Predictions of a model fitted to DFT for real and hypothetical materials (not first-principles results)

compound  symmetry  functional  estimated E_gap [eV]
Cs2Hf3Te4P3S3  P2_1/m  ML-r2SCAN+rVV10  0.00